Estimates for ideal, clean interfaces

formula  theory  work of separation W<sub>sep</sub> [J m⁻²]
Fd-3m NdMg2(111) on Fm-3m Rh(100)  ML-r2SCAN+rVV10  4.21